# A fitted model's guesses for real and hypothetical materials (not first-principles results)

Calculations on Ti5Co2GaC5 in P4/mmm with ML-DFT-r2SCAN yield a modulus of rigidity of 148 GPa.
With ML-r²SCAN+rVV10, we obtain for K5H3Br2 in C2/m a bulk modulus B0 of 15.4 GPa.
Calculations on Fr2AgInF6 in Fm-3m with ML-DFT-r2SCAN (remark: without LO-TO splitting) yield a highest optical phonon frequency at Γ of 482 cm-1.
With ML-r²SCAN+rVV10, we obtain for the (100) surface of Ca2LaMgN in P4/mmm an E_surf of 0.78 J m⁻².
With ML-DFT-HSE06, we obtain for amorphous Se75Zn25 oxynitride with 39% N (remark: a learned potential made the glass) an estimated electronic gap counting tail states of 3.27 eV.
Calculations on amorphous As62Te38 with an ML model of a learned potential yield a mass density of 5.18 g/cc.
With ML-DFT-r2SCAN, we obtain for Co2MnGa in Cmcm a modulus of rigidity of 92 GPa.
With ML-DFT-r2SCAN, we obtain for Ti5Al8C26 in P6/mmm a modulus of rigidity of 114 GPa.
With ML-DFT-r2SCAN, we obtain for Sc6ZrSe8 in Fm-3m an E_form of -1.81 eV/atom.
With ML-r²SCAN+U, we obtain for Na4TiNi2PdO8 in P2/m (at 300 K) an isotopically pure lattice thermal conductivity of 8.8 W/(m·K).
With ML-DFT-HSE06, we obtain for Zn2AuInO4 in P-6m2 an estimated energy gap of 0.88 eV.
Calculations on La3NbO7 in P21 with ML-DFT-r2SCAN yield an ε∞ (r2SCAN) of 4.52.
Calculations on Zr54Se46 glass with ML-r²SCAN+rVV10 (remark: a learned potential made the glass) yield an E_form of -1.18 eV/atom.
With ML-DFT-r2SCAN, we obtain for the (151) surface of YSi2 in Cmcm a work function φ of 3.76 eV.
With ML-DFT-r2SCAN, we obtain for Y3Rh8Al19 in P63/mmc an unscreened plasma frequency of 2.36 eV.
Calculations on ML PtSe2 in contact with Au(111) with ML-r²SCAN+rVV10 yield a work of adhesion W_adh for rigid separation of 0.80 J m⁻².